Output of a DFT surrogate for possibly hypothetical materials (not simulated directly).

crystal, symmetry, system, method, remark, result
(010) orthorhombic SF₄ surface, "P2₁2₁2₁, No. 19", -, ML-r2SCAN+rVV10, -, γ_surf 0.10 J m⁻²
monoclinic Nd₂SiO₅, "P2₁/c, No. 14", temp. 300 K, ML-DFT (r2SCAN), -, lattice thermal conductivity κ_l in the absence of isotopic disorder 2.97 W/m-K
(100) tetragonal Mg₅Zn₄B₃Mo₁₂Au surface, "P4/mmm, No. 123", -, ML-DFT (r2SCAN), -, work function 4.08 eV
hexagonal Ru, "P6₃/mmc, No. 194", Sn in dilute solid solution, ML-DFT (r2SCAN), -, impurity solution energy relative to its pure element 0.83 eV
orthorhombic Bi₃TaGe₂O₁₁, "P222, No. 16", -, ML-DFT (r2SCAN), -, formation energy per atom -1.87 eV per atom
film of Au₃Ta on a-Al₂O₃, -, -, ML-DFT (r2SCAN), a learned potential made the glass, ideal work of separation with unrelaxed surfaces 0.76 J m⁻²
triclinic Bi₂GeS₅, "P1̄, No. 2", chlorine replacing sulfur, ML-r2SCAN+rVV10 with HSE06 band edges, further charges may be stable, E(+/0) - E_VBM 1.98 eV
Ca₄Al₆O₁₃ (100) [I4̄3m]/WSe₂ (0001) [P6₃/mmc] stack, -, -, ML-r2SCAN+rVV10 with HSE06 band edges, -, valence band offset of Ca₄Al₆O₁₃ with respect to WSe₂ -1.39 eV
solid solution of germanium in tungsten at a temperature of 600 K, -, -, ML-DFT (r2SCAN), -, Gibbs free energy of grain boundary segregation -1.51 eV
a-N₆₂B₁₅Ga₂₃, -, -, ML-DFT (r2SCAN), a learned potential made the glass; the modulus is about 15% above a fully relaxed glass's, modulus of elasticity 119 GPa
Ag(001) on WB(110) (α-MoB structure), -, -, ML-r2SCAN+rVV10, this method failed a lab check, work of separation 2.23 J m⁻²
monoclinic CdSnCl₄, "C2/m, No. 12", -, ML-r2SCAN+rVV10, -, average electron effective mass 0.63 mₑ